Approximate values from a learned model for known or invented materials (not first-principles results).

[ML-DFT (r2SCAN)] GaRuPt4O10 (P-3): D_calc = 10.5 g/cm³
[ML-DFT (r2SCAN)] Ca12Rh14O33 (P1): Young's modulus = 145 GPa